Machine-learning estimates, not calculations

Pnma Co2Si(001) on C2/c Cu6Sn5(100) was studied in ML-predicted r2SCAN+rVV10, where its ideal work of separation (W_sep) equals 2.79 J/m^2. R3m NiS(11-20) on Pnma Sb2S3(100) was studied in ML-predicted r2SCAN+rVV10 (remark: this method failed a lab check: work of separation), where its ideal work of separation (W_sep) equals 0.39 J/m^2. AgMg(110) on SiO2(100) (rutile structure) was studied in ML-predicted r2SCAN+rVV10 (remark: this method failed a lab check: a work of adhesion's change between two substrates), where its separation work equals 0.51 J/m^2. the cubic SrHg (111)/cubic Rb2O (111) interface was studied in ML-predicted r2SCAN+rVV10 (remark: this method failed a lab check: work of separation), where its ideal work of separation (W_sep) equals 0.59 J/m^2.